Q: What does ML-r²SCAN give for Co2Ru2La2C (C2/m, No. 12)?
A: The energy of formation is -0.15 eV/atom.

Q: What does ML-r²SCAN give for AuPtAgSc(110) surface (Pm, No. 6)?
A: The work function is 4.34 eV.

Q: What does ML-r2SCAN+rVV10 give for amorphous Ge0.58La0.25Hf0.17O0.82N0.7 (remark: a learned potential made the glass)?
A: The Young's modulus is 101 GPa.

Q: What does ML-RPBE give for the (001) surface of LaIrPN (P4/nmm)?
A: The adsorption energy of H by RPBE is -0.04 eV.